Machine-learning estimates, not calculations

anatase TiO2 (I41/amd), Al_Ti substitution next to Si in place of one Ti atom
functional: estimated HSE06
remark: shallow levels aren't counted
ε(0/-1) referenced to the valence band edge: 0.87 eV

beta-Ga2O3, C interstitial and Si substituting for Ga on neighbouring sites
functional: estimated HSE06
remark: shallow levels aren't counted
+2/+1 level relative to the VBM: 2.88 eV

zinc-blende ZnSe, Nb interstitial with charge +2
functional: ML-r2SCAN
migration energy: 1.29 eV

4H-SiC (P63mc), substitutional B on the Si sublattice next to a F_i interstitial
functional: surrogate HSE06
remark: shallow levels aren't counted
E(0/-2) − E_VBM: 2.16 eV

wurtzite ZnO, B substituting for Zn next to Zr replacing a Zn atom
functional: ML-HSE06
binding energy (Fermi level at the conduction band's bottom): -0.61 eV

α-BeO, Te on O's site next to Te on O's site
functional: ML-HSE06
remark: shallow levels aren't counted
transition level for +1/0 relative to the VBM: 2.74 eV

wurtzite GaN, Ag_Ga substitution next to an extra, interstitial Cu atom
functional: ML-HSE06
binding energy (positive if they attract) (Ag_Ga(-1) + Cu_i(+1) → Ag_Ga–Cu_i(0)): 1.73 eV

trisilicon tetranitride (P6₃/m), vanadium diffusing interstitially, β-phase, neutral
functional: ML-predicted r2SCAN meta-GGA
migration barrier: 0.73 eV

bulk 2H-WS2, aluminum at a tungsten site next to a Si_W substitution
functional: surrogate HSE06
binding energy (positive if they attract) (between neutral defects): 0.25 eV

monoclinic HfO2, F_i defect paired with the Nb_Hf substitutional defect at nearest-neighbour distance
functional: estimated HSE06
stabilization energy of the pair in Nb_Hf(-1) + F_i(-1) → Nb_Hf–F_i(-2): -0.03 eV

Hf0.5Zr0.5O2 in hafnia's polar orthorhombic form, with Hf and Zr in alternate (001) planes, nearest-neighbor pair of an O atom at an interstitial site and La at a Zr site
functional: ML-predicted HSE06
pair binding energy at total charge +1: 0.95 eV

antiferrodistortive SrTiO3, As on Ti's site next to Si on Ti's site
functional: ML-estimated HSE06
charge-conserving binding energy for As_Ti(+1) + Si_Ti(0) → As_Ti–Si_Ti(+1): 0.01 eV

zinc-blende GaP (F-43m), complex of Si on the Ga sublattice and a single C atom replacing Ga at nearest-neighbour separation
functional: surrogate HSE06
energy gain upon C_Ga(-1) + Si_Ga(+1) → C_Ga–Si_Ga(0): 0.62 eV

θ-Al2O3, Cd on Al's site next to P on Al's site
functional: ML-estimated HSE06
remark: shallow levels aren't counted
thermodynamic charge transition level (+2/+1) from the valence band: 0.09 eV

zinc-blende BAs, Cu_B-V_As pair
functional: ML-predicted HSE06
remark: shallow levels aren't counted
CBM-referenced depth of ε(-1/-2): 0.19 eV

C (Fd-3m), Te migration by the vacancy mechanism, diamond-cubic, on C's site, paired with a vacancy of C, charge -2
functional: ML-r2SCAN
diffusion barrier: 9.9 eV

bixbyite Y2O3, Mn on Y's site next to S on O's site
functional: surrogate HSE06
pair binding energy (Mn_Y(+1) + S_O(+4) → Mn_Y–S_O(+5)): 0.34 eV

rock-salt MgO, Ag_Mg-La_Mg complex
functional: ML-HSE06
binding energy in the neutral charge state: 4.76 eV

diamond cubic Si (Fd-3m), Ag occupying one Si site next to an extra Na atom between lattice sites
functional: ML-estimated HSE06
remark: shallow levels aren't counted
thermodynamic -1/-2 level above the valence band: 1.14 eV

bulk 2H-MoS2, Si on Mo's site next to interstitial F
functional: surrogate HSE06
binding energy with pair and constituents neutral: 0.44 eV

Ge-I, complex of a Te_Ge substitution and a Ge atom at an interstitial site
functional: ML-HSE06
binding energy, neutral complex from neutral partners: 0.57 eV

alpha-quartz GeO2, As in place of one O atom paired with a Ta atom occupying a Ge site
functional: estimated HSE06
pair binding energy at total charge +2: -0.41 eV

monoclinic ZrO2, single Ti atom replacing Zr as a nearest neighbour of the Ta-on-Zr substitution
functional: estimated HSE06
defect-pair binding energy for Ta_Zr(0) + Ti_Zr(-2) → Ta_Zr–Ti_Zr(-2): 0.06 eV

α-quartz SiO2, nearest-neighbor pair of Sn substituting for Si and K replacing a Si atom
functional: ML-estimated HSE06
pair binding energy for a Fermi level at the conduction band's bottom: -1.44 eV